A fitted model's guesses for materials that may not exist (not simulated directly)

## ZnGeP₂ (ZGP) in I4̄2d, tetragonal, P antisite on the Zn site (P_Zn)
ML-r2SCAN with HSE06 band edges results
remark: further charges may be stable
trap level Et − Ev (1+/0): 1.14 eV